At the ML-r²SCAN+rVV10 with HSE06 band edges level, Fd-3m Si(110) on Pm-3m ScF3(100) shows a VBO (Si − ScF3) of 6.3 eV.